Surrogate-model predictions

Formula & Method & Work of interfacial separation [J/m²] \\
\hline
P4132 Ta3Al2C(110) on Im-3m Li(110) & ML-r2SCAN+rVV10 & 2.41 \\